Estimated by a model fitted to DFT

Formula, Symmetry, System, Theory, Result
monoclinic HfO2, -, Al_Hf-N_i pair, surrogate HSE06, binding energy of the -4 complex -0.15 eV
α-Al2O3, -, Li_Al-C_i pair, surrogate HSE06, binding energy (Fermi level at the conduction band's bottom) -1.12 eV
alpha-quartz SiO2, P3221, Nb on Si's site next to Sc on Si's site, estimated HSE06, binding energy of the pair in charge state +1 0.61 eV
beta-Ga2O3, -, complex of an extra Ni atom between lattice sites and one Mn atom in an interstitial position at nearest-neighbour separation, surrogate HSE06, binding energy (positive if they attract) (between neutral defects) 0.33 eV
diamond cubic Si, -, interstitial Cr next to interstitial O, ML-predicted HSE06, pair binding energy at total charge +1 0.53 eV
4H-SiC, -, Cr_Si substitutional defect directly beside the Be_i defect, ML-HSE06, binding energy (attraction positive) for Cr_Si(-1) + Be_i(0) → Cr_Si–Be_i(-1) 1.03 eV